Estimated by a model fitted to DFT

{"compound": "BN", "space_group": "P63/mmc", "system": "Pd migration by the interstitial mechanism, hexagonal, charge +1", "method": "ML-estimated r2SCAN meta-GGA", "migration barrier [eV]": 0.2}
{"compound": "GaSb", "space_group": "F-43m", "system": "Si migration by the vacancy mechanism, zinc-blende, on Ga's site, paired with a vacancy of Ga, charge 0", "method": "estimated r2SCAN meta-GGA", "migration barrier [eV]": 1.66}
{"compound": "GeO2", "space_group": "P3121", "system": "P migration by the interstitial mechanism, α-quartz, charge +3", "method": "surrogate HSE06 hybrid DFT", "migration barrier [eV]": 1.63}
{"compound": "wurtzite gallium(III) nitride", "space_group": "P6_3mc, #186", "system": "vacancy-mediated selenium diffusion on the nitrogen sublattice, 2+ charge state", "method": "surrogate HSE06 hybrid DFT", "migration barrier [eV]": 4.32}
{"compound": "bixbyite indium sesquioxide", "space_group": "Ia-3, #206", "system": "interstitial rhenium diffusion, 2+ charge state", "method": "ML-estimated HSE06 hybrid DFT", "migration barrier [eV]": 1.94}
{"compound": "wurtzite zinc(II) oxide", "space_group": "P6_3mc, #186", "system": "vacancy-mediated zirconium diffusion on the zinc sublattice, neutral charge state", "method": "ML-r2SCAN meta-GGA", "migration barrier [eV]": 1.46}
{"compound": "ZnTe", "space_group": "F-43m", "system": "Al migration by the interstitial mechanism, zinc-blende, charge +3", "method": "ML-r2SCAN meta-GGA", "migration barrier [eV]": 0.91}
{"compound": "HfZrO4", "space_group": "Pc", "system": "Ar migration by the interstitial mechanism, ordered ferroelectric, charge 0", "method": "ML-HSE06 hybrid DFT", "migration barrier [eV]": 1.48}